Estimated by a model fitted to DFT

{"formula": "P42/n Ag4SiO4(101) on R-3m Sb2Te3(0001)", "xc": "ML-r²SCAN+rVV10", "work of separation [J/m²]": 0.8}